Crystal	Symmetry	System	Functional	Result
C8H6ClNO4	P-1	at 300 K	ML-r2SCAN	lattice thermal conductivity 1.6 W/(m K)
Al7Co9Ge21Ir3	P4mm, #99	-	ML-r2SCAN	rms Fermi velocity 4.0 ×10⁵ m/s